Estimated by a model fitted to DFT

ML-predicted r2SCAN+rVV10 run on ScPt(111)/Bi2S3(100) stack (remark: this method failed a lab check: work of separation) finished: work of separation = 1.98 J/m2
ML-predicted r2SCAN+rVV10 run on film of CuAu(101) on Sc-terminated aluminium diboride-type ScB2(11−21) (remark: this method has passed no lab check, and failed one on pairs that react) finished: work of separation = 2.38 J/m2
ML-predicted r2SCAN+rVV10 run on NdSF(001)/SnF3(100) stack finished: work of separation = 0.55 J/m2
ML-predicted r2SCAN+rVV10 run on Ni2Si(001)/Ru(10-10) stack finished: work of separation = 4.58 J/m2
ML-predicted r2SCAN+rVV10 run on Ni3Sn4(100)/NaInS2(10-14) stack (remark: this method failed a lab check: work of separation) finished: work of separation = 1.36 J/m2
ML-predicted r2SCAN+rVV10 run on film of La(001) on wurtzite-type GaN(10−10) (remark: this method failed its lab check) finished: work of separation = 2.42 J/m2
ML-predicted r2SCAN+rVV10 run on film of Ti(0001) on B-terminated aluminium diboride-type HfB2(0001) (remark: this method has passed no lab check, and failed one on pairs that react) finished: work of separation = 6.85 J/m2
ML-predicted r2SCAN+rVV10 run on Ta5B6(010)/MgSe2(110) stack (remark: this method failed a lab check: work of separation) finished: work of separation = 1.63 J/m2
ML-predicted r2SCAN+rVV10 run on Fm-3m Ir2P(110) on Pm-3m FeCo(110) finished: work of separation = 4.51 J/m2
ML-predicted r2SCAN+rVV10 run on P6/mmm SrAg5(10-10) on P-62m TaN(11-20) finished: work of separation = 1.93 J/m2
ML-predicted r2SCAN+rVV10 run on TiSe2(0001)/Ge2Sb2Te5(0001) stack (remark: this method failed a lab check: work of separation) finished: work of separation = 0.29 J/m2
ML-predicted r2SCAN+rVV10 run on Co2Si(101)/V5Si3(110) stack finished: work of separation = 5.21 J/m2